Machine-learning estimates, not calculations

ML-hybrid DFT (HSE06) predicts that the vacancy–antimony complex (VSc–SbSc) in cubic scandium oxide has a binding energy for n-type limit, EF = Ec (> 0 is attractive) of -0.89 eV.
estimated DFT (r2SCAN) predicts that interstitial cobalt diffusion in aluminum nitride (AlN) (doubly positive) has a migration barrier of 1.58 eV.
ML-hybrid DFT (HSE06) gives the beryllium–silicon complex (Be_i–Si_Al) in alpha-alumina (R-3c, no. 167) (remark: shallow levels aren't counted) a (+/-) defect level below the bottom of the conduction band of 1.54 eV.
ML-hybrid DFT (HSE06) gives Li on La's site next to Zn on La's site in hexagonal La2O3 (P-3m1) (remark: shallow levels aren't counted) a (+/0) defect level below the bottom of the conduction band of 4.42 eV.
ML-estimated hybrid DFT (HSE06) predicts that the titanium–manganese complex (TiHf–MnHf) in monoclinic hafnium oxide (remark: shallow levels aren't counted) has a (2-/3-) defect level above the top of the valence band of 4.27 eV.
ML-predicted hybrid DFT (HSE06) gives the titanium–copper complex (TiIn–CuIn) in bixbyite indium oxide a binding energy for neutral defects (> 0 is attractive) of 1.88 eV.
surrogate hybrid DFT (HSE06) predicts that the yttrium–aluminum complex (YSi–AlSi) in beta-silicon nitride (remark: shallow levels aren't counted) has a (-/2-) defect level above the top of the valence band of 1.78 eV.
surrogate hybrid DFT (HSE06) gives the nitrogen–zinc complex (N_i–Zn_La) in rhombohedral lanthanum aluminate (R-3c, no. 167) a binding energy for EF = Ev + Eg/2 (> 0 is attractive) of 0.81 eV.